Surrogate-model predictions

We ran estimated r2SCAN+rVV10 on InSe (0001) (P63/mmc) grown on TiO2 (101) (I41/amd) and found that its ideal work of separation is 0.28 J m⁻². We ran estimated r2SCAN+rVV10 on SrY2O4 (100) grown on RbDyS2 (0001) and found that its ideal work of separation is 0.66 J m⁻². When TbMg (110) grown on SrHCl (001) is calculated with estimated r2SCAN+rVV10 (remark: this method failed a lab check: work of separation), the ideal work of separation is 0.46 J m⁻². We ran estimated r2SCAN+rVV10 on RbLaO2 (10-14) grown on MgIn2S4 (100) and found that its ideal work of separation is 0.79 J m⁻². When Hf2S (0001) grown on NaScO2 (10-11) is calculated with estimated r2SCAN+rVV10 (remark: this method failed a lab check: work of separation), the ideal work of separation is 1.84 J m⁻². When Ag (111) grown on Ca (111) is calculated with estimated r2SCAN+rVV10, the ideal work of separation is 1.87 J m⁻². When a film of CuPd (110) on Ti-terminated aluminium diboride-structured TiB2 (0001) is calculated with estimated r2SCAN+rVV10 (remark: this method has passed no lab check, and failed one on pairs that react), the ideal work of separation is 4.93 J m⁻². We ran estimated r2SCAN+rVV10 on TiN (100) grown on ZrSiO4 (110) (remark: this method failed a lab check: work of separation) and found that its ideal work of separation is 1.09 J m⁻². We ran estimated r2SCAN+rVV10 on P-6m2 LiPd(10-10) on I4/mcm Mo5Si3(110) and found that its ideal work of separation is 3.58 J m⁻². We ran estimated r2SCAN+rVV10 on Ti5Se4 (110) grown on VNi3 (001) and found that its ideal work of separation is 2.24 J m⁻². When IrSi (010) grown on Co2Al9 (101) is calculated with estimated r2SCAN+rVV10, the ideal work of separation is 3.7 J m⁻². When Bi (0001) grown on tetragonal YSi2 (001) is calculated with estimated r2SCAN+rVV10, the ideal work of separation is 0.69 J m⁻². When NdS (100) grown on CuInSe2 (110) is calculated with estimated r2SCAN+rVV10 (remark: this method failed a lab check: work of separation), the ideal work of separation is 1.02 J m⁻². When YH2 (111) grown on AlB2-type YSi2 (10-11) is calculated with estimated r2SCAN+rVV10, the ideal work of separation is 1.38 J m⁻². We ran estimated r2SCAN+rVV10 on Pt3Sn(111) on SiC(11−20) (4H structure) (remark: this method failed its lab check) and found that its ideal work of separation is 3.32 J m⁻². We ran estimated r2SCAN+rVV10 on Pm-3m LaMg(100) on I4/mmm MoSi2(001) and found that its ideal work of separation is 2.93 J m⁻². We ran estimated r2SCAN+rVV10 on FePt (001) grown on Cu2SnTe3 (101) and found that its ideal work of separation is 2.64 J m⁻². When I4/mcm Ta2Ni(211) on Fm-3m ScS(100) is calculated with estimated r2SCAN+rVV10, the ideal work of separation is 2.4 J m⁻². When a film of Ni (111) on CrB-structured NbB (111) is calculated with estimated r2SCAN+rVV10 (remark: this method has passed no lab check, and failed one on pairs that react), the ideal work of separation is 4.63 J m⁻². We ran estimated r2SCAN+rVV10 on HgCdTe2 (100) [zincblende (110)] grown on MgMoN2 (10-10) and found that its ideal work of separation is 0.99 J m⁻². When Ag3Sn (001) grown on RuO2 (110) is calculated with estimated r2SCAN+rVV10, the ideal work of separation is 1.45 J m⁻². When P4/mbm Hf3Ge2(100) on P63/mmc Ti(0001) is calculated with estimated r2SCAN+rVV10, the ideal work of separation is 3.94 J m⁻². We ran estimated r2SCAN+rVV10 on Ti (0001) grown on YGe3 (001) and found that its ideal work of separation is 3.45 J m⁻². When TaNi2 (001) grown on Y6WO12 (01-12) is calculated with estimated r2SCAN+rVV10 (remark: this method failed a lab check: work of separation), the ideal work of separation is 1.65 J m⁻².